crystal & space group & case & theory & remark & result \\
\hline
amorphous Si50Mg41Cu9 oxynitride with 38% N & - & - & ML-r²SCAN+rVV10 & a learned potential made the glass & Young's modulus 137 GPa \\
CsAl3P6O20 & Aea2 & - & ML-r²SCAN & - & m$_e$* 0.54 m_0 \\
orthorhombic Ca$_2$O$_5$PtSr & Immm, orthorhombic & - & ML-r²SCAN & - & effective mass of holes 1.64 m_0 \\
rhenium in contact with aluminum antimonide (110) & - & - & ML-r²SCAN with HSE06 band edges & this method failed a lab check & n-type barrier height 0.76 eV \\
Ba solute in Au at 550 K & - & - & ML-r²SCAN & - & Gibbs free energy of grain boundary segregation -1.65 eV \\
orthorhombic CaGeNi & Pnma, orthorhombic & (101) facet & an ML model of the study of adsorption in HSE06+D4 (starting from r²SCAN+rVV10's structures) & - & E$_{ads}$ of CO (HSE06+D4) -1.91 eV \\
monoclinic Eu$_3$Ge$_2$PRh$_{10}$ & Cm, monoclinic & - & ML-r²SCAN & - & estimated band gap E$_g$ 0.00 eV \\
Na3Mn3Co3O10 & P21/m & (001) surface, from the bulk band edges & ML-r²SCAN+U & - & E$_{vac}$ − E$_{VBM}$ 2.08 eV \\
Al6Au5Pt & Cmmm & - & ML-r²SCAN & - & estimated band gap E$_g$ 0.00 eV \\
Zr2Mo2C3 & R-3m & (10-14) surface & ML-r²SCAN & - & surface energy γ 1.98 J/m² \\
amorphous SiO$_2$/HfO$_2$ with a mixed-oxide dipole layer (75% Ge, 25% Tb) & - & - & ML-r²SCAN & a learned potential made the glass; this method failed a lab check; the HfO2 is largely crystalline & threshold voltage shift ΔV$_{th}$ -0.134 V \\
monoclinic As$_3$PSr$_6$ & P2$_1$/c, monoclinic & - & ML-r²SCAN+rVV10 & - & m$_e$* 0.220 m_0 \\
tetragonal Cd$_2$STe & P-4m2, tetragonal & As at the Te position (AsTe) & ML-HSE & further charges may be stable & acceptor ionization energy (0/−1) 0.41 eV \\
monoclinic IIn$_5$Te$_7$ & Cm, monoclinic & - & ML-r²SCAN+rVV10 & - & m$_e$* 0.32 m_0 \\
monoclinic C$_{14}$H$_{14}$AgCl$_5$O$_3$ & P2/c, monoclinic & vacancy-mediated Ag self-diffusion, ion charge: 1, path: the easiest & ML-r²SCAN+rVV10 on a learned potential's paths & - & barrier height for migration 1.03 eV \\
TiH2 on O-terminated diamond(111) & - & - & ML-r²SCAN & - & interface energy -6.49 J/m² \\
1L MoSSe (Se side down)/vanadium diselenide interface & - & - & ML-r²SCAN+rVV10 & - & unrelaxed W$_{sep}$ 0.32 J/m² \\
amorphous Si54Al21Zr21Ti4 oxide & - & - & ML-r²SCAN+rVV10 & a learned potential made the glass & energy of formation -3.14 eV per atom \\
1L α-In$_2$Se$_3$ (tetrahedral indium down)/magnesium(0001) interface & - & - & ML-r²SCAN+rVV10 with HSE06 band edges & this method failed a lab check & n-type barrier height 0.07 eV \\
cubic B$_2$CaO$_4$ & Fd-3m, cubic & Li at the Ca position (LiCa) & ML-r²SCAN with HSE06 band edges & further charges may be stable & acceptor ionization energy (0/−1) 1.65 eV \\
ScRhCuAu & Pmmm & - & ML-r²SCAN & - & bulk modulus B$_0$ 161 GPa \\
crystalline PdRe on top of alumina & - & - & ML-r²SCAN & a learned potential made the glass; this method failed a lab check & effective work function 4.81 eV \\
Pd12P5 & I4/m & (101) surface & ML-RPBE & - & adsorption energy of OH calculated with the RPBE functional 0.26 eV \\
ScRh$_3$ in contact with zinc selenide (001) & - & - & ML-r²SCAN with HSE06 band edges & this method failed a lab check & n-type barrier height 0.81 eV \\